Estimated by a model fitted to DFT

Compound  Theory  Remark  Ideal work of separation (W_sep) [J/m²]
cubic PtAl(110) deposited on cubic CsCl(110)  ML-estimated r2SCAN+rVV10  this method failed a lab check: work of separation  0.59